Machine-learning estimates

According to ML-HSE06 on a learned potential's paths, O migration by the vacancy mechanism in Be3AlCrVO8 (P21/m) (charge: -2, path: the easiest) has an activation energy for migration of 1.38 eV.
According to ML-HSE06+D3, LiCa₂PSe₄ (I-4) has an estimated band gap of 2.28 eV.
At the ML model of a learned potential level, amorphous Si82Ta13Al5 oxynitride with 6% N shows a density of 2.93 g/cm3.
According to ML-r²SCAN, a crystalline IrZrN₂ gate electrode on Al₂O₃, with 4.5 interfacial O atoms per nm² (remark: a learned potential made the glass) has an unrelaxed W_sep of 3.67 J m⁻².
According to ML-r²SCAN, NbCo₆Ge₆ (P6/mmm) has a shear modulus μ of 110 GPa.
At the ML-r2SCAN+rVV10 with HSE06 band edges level, cubic ScN(100)/PMnSb(110) [F-43m] shows a valence-band offset (film minus the substrate) of -0.38 eV.
According to ML-r2SCAN+rVV10, the BaMgBiH(01-12) surface (P3m1) has a surface energy γ of 0.66 J m⁻².
At the ML-r²SCAN level, the ZrIrPtIn(0001) surface (R3m) shows a work function of 4.47 eV.
According to ML-r²SCAN, amorphous Co₃₉Y₂₉Fe₂₃Zr₉ (at.%) (remark: a learned potential made the glass) has a formation energy relative to the pure elements of 0.03 eV/atom.
At the ML-r²SCAN level, Ba₆La₂Ga₄O₁₅ (Cc) shows a r2SCAN high-frequency relative permittivity of 3.82.
At the ML-r²SCAN level, HoAgSn (P6₃mc) shows a shear modulus μ of 47.1 GPa.
At the ML-r2SCAN+rVV10 level, AuInMoS₄ (P1) shows an estimated band gap of 0.84 eV.
According to ML-r²SCAN, amorphous Cu₅₀Zr₃₁N₁₉ (at.%) (remark: a learned potential made the glass) has a density of 7.37 g/cm3.
At the ML-r²SCAN level, ZrCu4Au (F-43m) (remark: without LO-TO splitting) shows a top zone-centre optical mode of 307 1/cm.
According to ML-r2SCAN+rVV10, the Mn₄Cu₂Ga₂N(101) surface (Cmcm) has a surface energy γ of 1.60 J m⁻².
According to ML-r²SCAN, SrInSn (P3m1) has a formation energy from the elements of -0.57 eV/atom.
According to an ML model of the study of adsorption in HSE06 (starting from r2SCAN's structures), the Rh₃Fe₂(01-15) surface (R-3m) has a HSE06 ΔE_ads(Cl) of -1.36 eV.
At the ML-r2SCAN+rVV10 level, the (0001) surface of LiIr2Te4 (R-3m) shows a work function of 5.01 eV.
At the ML-r2SCAN+rVV10 with HSE06 band edges level, orthorhombic SiS₂(100)/orthorhombic Si₂N₂O(100) shows a valence-band offset (film minus the substrate) of 1.67 eV.
According to ML-HSE06, NiOCl (Pmmn) has an estimated band gap of 0.37 eV.
At the ML-r2SCAN with HSE06 band edges level, a HfNi₂Ga/AlP(001) Schottky contact (remark: this method failed a lab check) shows an n-type SBH of 0.58 eV.
According to ML-r²SCAN, Be₂Al₂Fe₆Co₃ (C2) has an estimated band gap of 0.00 eV.
At the ML model of the study of adsorption in HSE06 (starting from r2SCAN's structures) level, the Mg₃Ga₁₀Ge₃P₁₆(110) surface (P-43n) shows an OH adsorption energy (HSE06) of -0.38 eV.
At the ML-r²SCAN level, Zr₁₁Si₄ (Cmme) shows an estimated band gap of 0.00 eV.
According to ML-r2SCAN with HSE06 band edges, a CoIn₂/InP(001) Schottky contact (remark: this method failed a lab check) has an n-type SBH of 0.39 eV.
At the ML-r2SCAN+rVV10 with HSE06 band edges level, the Cu(001)/olivine-structured Mg₂SiO₄(100) interface shows an n-type SBH of 3.30 eV.
At the ML-r²SCAN level, a neutral vacancy on the barium sublattice in Ba₂Sc₂Se₅ (Cmc2₁) (Ba-rich limit) shows an E_f of 6.41 eV.
According to ML-r2SCAN+rVV10, HgCdS₂ (R3m) (remark: without LO-TO splitting) has a top zone-centre optical mode of 284 1/cm.
According to ML-HSE06, the LaGaTiO₅(001) surface (C2/c) (from the bulk band edges) has a VBM depth below vacuum of 7.13 eV.
At the ML-r2SCAN+U level, LaBe₃CoAlO₇ (P31c) shows a formation energy from the elements of -2.98 eV/atom.
At the ML-r²SCAN level, a crystalline ZrAlC₂ gate electrode on ZrO₂ (remark: a learned potential made the glass) shows an unrelaxed W_sep of 3.53 J m⁻².
At the ML-HSE06 + spin-orbit coupling level, the AlP/InₓAl₁₋ₓAs (x = 0.0625) interface grown on AlAs(001) (remark: this method failed a lab check) shows a valence-band offset (first layer minus the second layer) of -0.39 eV.